Ga₂O₃ (0001) [R-3c] with a SiC (110) [F-43m] overlayer / ML-r2SCAN+rVV10 (remark: this method failed a lab check) / interfacial work of separation: 2.04 J m⁻²
P4/nmm PbClF(001) on Fm-3m LaN(100), fit 2 / ML-r2SCAN+rVV10 with HSE06 band edges / valence-band offset (PbClF minus LaN): -3.82 eV